ML-HSE06 with spin–orbit coupling predicts that MgTe₀.₆₈₇₅S₀.₃₁₂₅/Zn₀.₂₅Cd₀.₇₅Se₀.₈₇₅Te₀.₁₂₅, strained to CdTe (001) (remark: this method failed a lab check) has a valence-band edge of MgS₀.₃₁₂₅Te₀.₆₈₇₅ above that of Zn₀.₂₅Cd₀.₇₅Se₀.₈₇₅Te₀.₁₂₅ of -0.3 eV. ML-HSE06 with spin–orbit coupling predicts that In0.4375Al0.375Ga0.1875As/In0.125Al0.75Ga0.125As0.6875Sb0.3125 on In0.47Al0.53As(110) (remark: this method failed a lab check) has a valence-band edge of In₀.₄₃₇₅Al₀.₃₇₅Ga₀.₁₈₇₅As above that of In₀.₁₂₅Al₀.₇₅Ga₀.₁₂₅As₀.₆₈₇₅Sb₀.₃₁₂₅ of -0.2 eV.